Fm-3m Pt (110) on top of I4/mmm K2HgO2 (001) by ML-r²SCAN+rVV10 (remark: this method failed a lab check) => work of separation W_sep 1.01 J/m2
Pa-3 CoS2 (100) on top of I41/amd ScVO4 (101) by ML-r²SCAN+rVV10 (remark: this method failed a lab check) => work of separation W_sep 0.54 J/m2
F-43m ZnTe (111)B on top of Fm-3m PbF2 (111) by ML-r²SCAN+rVV10 (remark: this method failed a lab check) => work of separation W_sep 0.53 J/m2
P4/mbm Mo3B2 (100) on top of Fm-3m Th (111) by ML-r²SCAN+rVV10 (remark: this method failed a lab check) => work of separation W_sep 3.86 J/m2